Machine-learning estimates, not calculations

| compound | method | remark | work of separation [J m⁻²] |
|---|---|---|---|
| rhombohedral Bi (01-15) on top of hexagonal Zr2InN (0001) | ML-estimated r2SCAN+rVV10 | - | 2.36 |
| Cmcm TiSi2(010) on I4/mmm TiAl3(001) | ML-estimated r2SCAN+rVV10 | - | 3.57 |
| rhombohedral NdAlO3 (10-14) on top of cubic Ar (100) | ML-estimated r2SCAN+rVV10 | - | 0.16 |
| hexagonal AuSn (10-11) on top of cubic Ta3Al2C (100) | ML-estimated r2SCAN+rVV10 | - | 2.77 |
| P6/mmm ScB2(0001) on Fm-3m MgS(100) | ML-estimated r2SCAN+rVV10 | this method failed a lab check: work of separation | 1.49 |
| cubic ScPt (111) on top of hexagonal Zr5Si3 (0001) | ML-estimated r2SCAN+rVV10 | - | 3.87 |
| hexagonal Zr5Si3 (0001) on top of cubic SrF2 (111) | ML-estimated r2SCAN+rVV10 | this method failed a lab check: work of separation | 0.91 |
| cubic Cu (110) on top of cubic ZrRu (100) | ML-estimated r2SCAN+rVV10 | - | 3.56 |
| cubic VTc (110) on top of cubic NbO (100) | ML-estimated r2SCAN+rVV10 | - | 4.68 |
| cubic Co2MnGa (100) on top of cubic SrS (100) | ML-estimated r2SCAN+rVV10 | this method failed a lab check: work of separation | 1.11 |
| cubic Co2MnSi (111) on top of trigonal PtTe2 (0001) | ML-estimated r2SCAN+rVV10 | - | 2.51 |
| Immm Nb3B4(001) on Pm-3m Na3OCl(100) | ML-estimated r2SCAN+rVV10 | this method failed a lab check: work of separation | 2.12 |
| trigonal Ba5Ta4O15 (0001) on top of tetragonal TbPO4 (110) | ML-estimated r2SCAN+rVV10 | - | 0.84 |
| rhombohedral Ti8C5 (01-12) on top of tetragonal InGaAs2 (001) [zincblende (100)] | ML-estimated r2SCAN+rVV10 | this method failed a lab check: work of separation | 2.26 |
| orthorhombic CdP2 (100) on top of orthorhombic AlGaN2 (010) [wurtzite (10-10)] | ML-estimated r2SCAN+rVV10 | - | 1.47 |
| film of Ag (111) on Y2SiO5 (001) | ML-estimated r2SCAN+rVV10 | this method failed a lab check: a work of adhesion's change between two substrates | 0.74 |
| Pm-3m TmTl(111) on P-3m1 CaMg2Sb2(0001) | ML-estimated r2SCAN+rVV10 | this method failed a lab check: work of separation | 1.21 |
| P41212 Ti5Si4(001) on Pm-3m Pd3Sn(111) | ML-estimated r2SCAN+rVV10 | - | 3.16 |
| monoclinic Nb2Se3 (10-1) on top of rhombohedral RbTmS2 (0001) | ML-estimated r2SCAN+rVV10 | this method failed a lab check: work of separation | 0.27 |
| TiSi2 (001) (Cmcm) on top of tetragonal Nb4N5 (001) | ML-estimated r2SCAN+rVV10 | - | 1.92 |
| film of CuZn (110) on ZrO2-ended BaZrO3 (001) | ML-estimated r2SCAN+rVV10 | this method failed a lab check: a work of adhesion's change between two substrates | 0.99 |
| film of Au (001) on NbSi2 (11−21) | ML-estimated r2SCAN+rVV10 | this method has passed no lab check, and failed one on pairs that react | 2.72 |
| P4/mmm TiAl(101) on Fm-3m CaS(100) | ML-estimated r2SCAN+rVV10 | this method failed a lab check: work of separation | 0.86 |
| monoclinic Ni3Sn4 (001) on top of cubic Ir3Ge7 (100) | ML-estimated r2SCAN+rVV10 | - | 2.05 |
| hexagonal Pt2Si3 (0001) on top of hexagonal YCu5 (10-10) | ML-estimated r2SCAN+rVV10 | - | 3.14 |
| trigonal Te (10-10) on top of orthorhombic ThSe2 (101) | ML-estimated r2SCAN+rVV10 | - | 0.33 |
| P6/mmm MgB2(10-11) on I-42d MgGeP2(101) | ML-estimated r2SCAN+rVV10 | this method failed a lab check: work of separation | 1.36 |
| monoclinic NbTe2 (10-1) on top of tetragonal PtS (101) | ML-estimated r2SCAN+rVV10 | this method failed a lab check: work of separation | 0.59 |
| Fm-3m SrS(100) on Fm-3m NiO(100) | ML-estimated r2SCAN+rVV10 | - | 0.74 |
| hexagonal Lu (10-10) on top of cubic V (110) | ML-estimated r2SCAN+rVV10 | - | 3.58 |
| cubic NdZn (110) on top of orthorhombic TiB (001) | ML-estimated r2SCAN+rVV10 | - | 3.16 |
| Cmc21 WP2(010) on Pna21 MgGeN2(120) | ML-estimated r2SCAN+rVV10 | this method failed a lab check: work of separation | 2.43 |